Machine-learning estimates for possibly hypothetical materials.

[ML-r2SCAN meta-GGA] Ti2Co2InSb [R-3]: width of the largest phonon bandgap = 5 cm^-1
[ML-HSE06 hybrid DFT] Gd2VO4(PO4) [I-4m2], (100) facet, from the bulk band edges: E_vac − E_CBM = 3.9 eV
[ML-r2SCAN meta-GGA] Au2In9Al [P4/mmm]: transverse elastic wave velocity vt = 1.04 km s⁻¹
[ML-r2SCAN meta-GGA] TaGa7 [P1]: optical reflectivity R at 650 nm = 65 %
[ML-r2SCAN meta-GGA] La2CS [R-3m]: interband part of Im ε(ω) at a photon energy of 1 eV = 9
[ML-r2SCAN with spin–orbit coupling] Cd2Bi8TeSe5S14 [Cm]: SOC-corrected r2SCAN band gap = 0.7 eV
[ML-r2SCAN meta-GGA] Sc3Ag3Sn4S [P21]: DOS at the Fermi level = 0.33 per eV per atom
[ML-r2SCAN with spin–orbit coupling] B5H8IN5 [P-1]: SOC-corrected r2SCAN band gap = 3.8 eV
[ML-r2SCAN with HSE06 band edges] Cu4SiP8 [I41/a], Se incorporated on the P sublattice (remark: further charges may be stable): trap depth Ec − Et (0/-1) = 0.4 eV
[ML-r2SCAN+rVV10 shifted to the HSE06 gap] Tl2BeSnS4 [I-42m]: photon energy hν at the 10 per micron onset of direct absorption = 2.8 eV
[ML-r2SCAN shifted to the HSE06 gap with spin–orbit coupling] SBr2 [P1]: refractive index at 589 nm = 2.6
[ML-r2SCAN+rVV10] MgAu2SiSe4 [I222]: elastic modulus c11 = 56 GPa
[ML-r2SCAN meta-GGA] LaPdTi2 [Cmcm]: phonon free energy at 298 K = -37 meV atom⁻¹
[ML-r2SCAN+U] LiFeWO4Cl [P21/m]: largest magnetic moment from the spin density integrated over an atomic sphere = 3.4 μ_B
[ML-r2SCAN meta-GGA] Sc3CrRu4 [P4/mmm]: N(EF) = 0.57 per eV per atom
[ML-r2SCAN+U shifted to the HSE06 gap] Ac3Pr3NbMoO14 [Cmc21]: photon energy hν at the 10 per micron onset of direct absorption = 4.4 eV